Neural-network predictions (not simulated directly)

* SrPtGeSi2 (I4mm), (110) surface: ML-DFT-r2SCAN work function Φ 3.77 eV
* AuIn4 intermetallic (P4/m): ML-PBEsol + spin-orbit coupling bulk resistivity at room temperature 16.7 μΩ-cm